Task: estimate the ML model of a dielectric-dependent hybrid + SOC result for CaTiO3/Ba0.5Sr0.5ZrO3 on KNbO3(001) (remark: this method failed a lab check).
Answer: hole barrier from the first layer into the second 0.5 eV

Task: estimate the ML-r²SCAN result for triclinic IrBaI6 (P-1, #2).
Answer: formation energy -0.8 eV/atom

Q: What does an ML model of a learned potential give for a-La2O3-SiO2-Al2O3 (molar ratio 30.4:51.9:17.8)?
A: The density is 4.3 g/cm³.

Task: estimate the ML-r²SCAN result for the (101) surface of U2TiC2 (C2/m).
Answer: surface energy 1.8 J/m2